Surrogate-model predictions

monoclinic ZrO2 (P21/c), calcium at a zirconium site next to a Zn_Zr substitution | ML-estimated HSE06 (remark: shallow levels aren't counted) | transition level above valence band (-1/-2) 1.28 eV
4H-carborundum (P6₃mc), Si-site B adjacent to C-site vanadium | surrogate HSE (remark: shallow levels aren't counted) | trap level E_t − E_v (+2/+1) 0.11 eV